Surrogate-model predictions

film of Fm3̄m SnF₃ (110) on Fd3̄m ZnGa₂O₄ (110) by ML-r²SCAN+rVV10 => work of separation 1.14 J/m²
film of P3̄m1 SnSe₂ (0001) on Pnnm OsSb₂ (010) by ML-r²SCAN+rVV10 => work of separation 0.32 J/m²
P4/nmm InBi(102) on P2/c YTaO4(001) by ML-r²SCAN+rVV10 (remark: this method failed a lab check: work of separation) => work of separation 0.47 J/m²
Cc Ga2Se3(010) on Fm-3m CaF2(110) by ML-r²SCAN+rVV10 => work of separation 0.79 J/m²
film of C2/m Ni₃Sn₄ (100) on Pm3̄m NdCd (110) by ML-r²SCAN+rVV10 => work of separation 2.63 J/m²
P63/mmc V2AlC(0001) on F-43m BeSe(100) by ML-r²SCAN+rVV10 (remark: this method failed a lab check: work of separation) => work of separation 2.1 J/m²
Al₂O₃ (100) (β-gallia structure) covered by Ga (010) by ML-r²SCAN+rVV10 (remark: this method failed a lab check: a work of adhesion's change between two substrates) => work of separation 0.33 J/m²
film of P6₃/mmc Mg (0001) on Pm3̄m NdZn (111) by ML-r²SCAN+rVV10 => work of separation 1.74 J/m²